Estimates, from a fitted model

# ML-estimated formation enthalpy [eV/atom]; ML-estimated bulk modulus [GPa]; ML-estimated Debye temperature θ_D [kelvins]
TeH$_9$Se$_2$O$_3$F$_5$ -1.08, 16, 226
DyTa$_6$Co$_3$OF$_{37}$ -3.23, 23, 240
Te$_3$Bi -0.12, 33, 151
Pd3I2Cl4 -0.50, 17, 137
RbHoF$_4$ -3.97, 49, 276
Cs5K2La2PbCl15 -2.27, 17, 153
CeCr$_2$ 0.06, 80, 232
La$_2$Nb$_3$O$_{10}$ -3.30, 120, 400
LiGdF4 -4.03, 78, 364
Cu$_2$GeI$_8$ -0.29, 15, 125
Br$_2$O$_5$ 0.03, 17, 222
LuAu3 (space group Pmmn) -0.65, 120, 184
Fe(SO$_4$)(OH) -1.50, 51, 462
Si$_6$N$_4$O$_2$ -1.58, 110, 745
HoS$_3$Cr -1.62, 100, 355
Cu$_4$W 0.18, 180, 318
AlSiS -0.85, 35, 363
LiMg$_2$ -0.06, 28, 401
CaNi$_3$O$_4$ (space group Pm$\bar{3}$n, #223) -1.73, 180, 554
Cd$_{0.95}$Au$_{0.05}$ -0.02, 55, 178
KCl$_3$ -1.14, 11, 175
AgBr$_6$InRb$_2$ -1.35, 24, 146
Cu$_5$P$_2$ -0.11, 120, 304
HoSb$_2$ -0.83, 63, 218
Li$_3$Sc(PSe$_4$)$_2$ -0.93, 29, 216
Pt$_3$P -0.37, 230, 204
Ce$_2$MnO$_3$ -3.15, 120, 364
TcI$_4$ -0.24, 14, 113
AuCu3S2 -0.21, 74, 196
VNi (space group Pm-3m) -0.12, 180, 423
Fe$_5$As$_3$ -0.17, 120, 312
KAgO$_2$ -0.81, 43, 270